ML-r²SCAN and HSE06 gives Mg4EuO(BO3)3 (space group Cm, No. 8) an electronic permittivity of 2.9.
ML-r2SCAN predicts that BeGaBO4 (space group I-4) has an electronic permittivity of 3.1.
ML-r²SCAN and r²SCAN+rVV10 predicts that K2S3 (space group Cmc21, No. 36) has an electronic permittivity of 3.9.
ML-r2SCAN gives AgBeAsO4 (space group I-4, No. 82) an electronic permittivity by r2SCAN of 3.3.
ML-HSE06, on the structure from r²SCAN+U gives AgGdO2 (space group Pnma) an electronic permittivity of 4.5.
ML-HSE06 predicts that SrNi3O7 (space group P-1) has an electronic permittivity of 6.4.
ML-r²SCANh predicts that Lu6TeIr2O16 (space group C2/c, No. 15) has an electronic permittivity of 4.8.
ML-HSE06 predicts that K4FeTe3 (space group C2/m, No. 12) has an electronic permittivity of 4.0.
ML-r2SCAN predicts that NdLuF6 (space group P321) has an electronic permittivity of 2.6.
ML-r2SCAN predicts that CuAu2F8 (space group P21/c, No. 14) has an electronic permittivity of 3.1.
ML-HSE06 predicts that Rb2PtF6 (space group P-3m1, No. 164) has an electronic permittivity of 2.3.
ML-r²SCAN+U and HSE06 predicts that Mn3Fe5O12 (space group C2/m) has an electronic permittivity of 5.6.
ML-r2SCAN predicts that CsAl29In7P36H7 (space group C2/c, No. 15) has an electronic permittivity of 7.3.
ML-r²SCAN0 predicts that NaMgZn2GaO5 (space group P21) has an electronic permittivity of 3.0.
ML-r2SCAN gives PtSc2ZrO6 (space group Cm, No. 8) an electronic permittivity of 5.5.
ML-r2SCAN gives Cs5BiHfO3 (space group P21/m, No. 11) an electronic permittivity of 4.2.
ML-r²SCAN and r²SCAN+rVV10 predicts that CdMn2FeTe4 (space group I-42m, No. 121) has an electronic permittivity of 7.7.
ML-r²SCAN+U and HSE06 predicts that LiCo4Ag3P4O16 (space group Cc, No. 9) has an electronic permittivity of 3.3.
ML-r2SCAN predicts that YOBr (space group Pmmn, No. 59) has an electronic permittivity by r2SCAN of 3.5.
ML-PBEsol+U predicts that LiIrF5 (space group C2/c, No. 15) has an electronic permittivity of 2.7.
ML-HSE06 predicts that Be2TiSnO6 (space group R3, No. 146) has an electronic permittivity of 4.2.
ML-r2SCAN gives BiSnO2Cl (space group I4mm, No. 107) an electronic permittivity by r2SCAN of 6.0.
ML-r²SCAN and r²SCAN+rVV10 predicts that SrLaCuSe2S (space group Cmcm) has an electronic permittivity of 6.5.
ML-r2SCAN predicts that Cs3YF6 (space group P21/c, No. 14) has an electronic permittivity by r2SCAN of 2.2.